Estimates from a network trained on simulations for possibly hypothetical materials (not simulated directly):

ML-LDA run on Ti₃CaN₂(10-12) surface in P6₃/mmc finished: work function = 3.3 eV
ML-r²SCAN run on Mo₂Fe₂C₃(131) surface in C2/m finished: work function = 4.4 eV
ML-r²SCAN run on Al₄Ba₇Ge₉(130) surface in Fmm2 finished: work function = 3.1 eV
ML-PBEsol run on ScZrP2 in R-3m, (10-11) surface finished: work function = 3.0 eV
ML-r2SCAN+rVV10 run on Ni₂SIn(110) surface in Fm-3m finished: work function = 4.6 eV
ML-r²SCAN run on Al₁₂Tl₄Mg₁₃(110) surface in I-43m finished: work function = 3.8 eV
ML-r²SCAN run on Ga₂Pt₄Hf(201) surface in P4₂/mnm finished: work function = 4.7 eV
ML-r²SCAN run on CoCu2Pt2 in I4/mmm, (103) surface finished: work function = 4.9 eV
ML-r²SCAN run on Rh5Al3 in Cmmm, (110) surface finished: work function = 4.6 eV
ML-r²SCAN run on InAu₆Mg₃(102) surface in P2₁/m finished: work function = 4.4 eV
ML-r²SCAN run on Mo2NiRu in P4/mmm, (110) surface finished: work function = 4.5 eV
ML-r²SCAN run on Ga₁₀NiCa₂(116) surface in I4/mmm finished: work function = 4.1 eV